formula  space group  method  elastic constant (C11) [GPa]
monoclinic Ba2La3Sn4Te3Au3  C2/m  ML-r2SCAN+rVV10  87
cubic intermetallic Ti15Ru  Pm-3m  ML-r²SCAN  153
ZnSbF7  P-1  ML-r²SCAN  45
orthorhombic K2MgGeS4  Fddd  ML-r2SCAN+rVV10 and r2SCAN  55
Cu3TaO2S2  Cmm2  ML-r²SCAN  105
tetragonal intermetallic ScVPd6  P4/mmm  ML-r²SCAN  237
monoclinic KRb3Mg10Sn2Te14  C2/m  ML-r2SCAN+rVV10  45
tetragonal intermetallic Zr4Ti  I4/m  ML-r²SCAN  125
Zn2SiTe4  I-42m  ML-r2SCAN+rVV10  52
tetragonal TlAg4Se3 (thallium silver selenide)  P4/mmm  ML-r²SCAN  69
tetragonal La5Tm28Co2Pt36Au7  P4/mmm  ML-r²SCAN  184
MgGa6Ag  P4/mmm  ML-r²SCAN  73
triclinic C10H20SrTa2O8S2  P-1  ML-r2SCAN+rVV10  35
tetragonal Mg2Zr3Ge10Pd9Pt6  P4/mmm  ML-r²SCAN  221
triclinic Sr9Ca2SnAuF27  P1  ML-r²SCAN  117
monoclinic Ru2NiAs (ruthenium nickel arsenide)  P2_1/m  ML-r²SCAN  351
trigonal K3Sb2I9  P-3m1  ML-r2SCAN+rVV10  20
tetragonal intermetallic SrIn9Fe7Ag4  P-4m2  ML-r²SCAN  129
rhombohedral AgZn7Ni8O16 (silver zinc nickel oxide)  R-3m  ML-r2SCAN+U  304
orthorhombic Yb7Sn3O2 (ytterbium tin oxide)  Cmmm  ML-r²SCAN  125
BaMg2CoAl  P4/mmm  ML-r²SCAN  135
triclinic LiCu(IO3)3  P-1  ML-r²SCAN  64
YIn  Fd-3m  ML-r²SCAN  74
trigonal intermetallic InNiSn3Pt2  P312  ML-r²SCAN  171
orthorhombic Na2AgS3 (sodium silver sulfide)  Cmc2_1  ML-r²SCAN  51
Mg3V2Li18  Fd-3m  ML-r²SCAN  39
tetragonal Li2CaC3 (lithium calcium carbide)  I4/mmm  ML-r²SCAN  159
monoclinic Sr2SnSe2S2  P2_1/m  ML-r2SCAN+rVV10  62
cubic intermetallic HfMn4Ir  F-43m  ML-r²SCAN  212
rhombohedral MgNa4As2 (magnesium sodium arsenide)  R-3m  ML-r²SCAN  55
cubic La4Sb3 (lanthanum antimonide)  Pm-3n  ML-r2SCAN+rVV10  114
monoclinic CaRu(PSe4)2  C2/m  ML-r²SCAN  52